Machine-learning estimates for real and hypothetical materials (not calculations).

ML-r2SCAN+U run on AlCO4 in Pm, No. 6 finished: largest phonon frequency in the Brillouin zone = 1628 cm-1
ML-r²SCAN run on Zn5Pt4Al in P4/mmm, No. 123 finished: atomic volume = 14.2 Å³/atom
ML-r2SCAN shifted to the HSE06 gap run on K2PbCo2O6 in C2/m, No. 12 finished: coefficient of direct absorption for 589 nm light = 0.0 per μm
ML-r²SCAN run on Mo2Al3 in I4/mmm finished: DOS at the Fermi level = 0.603 per eV per atom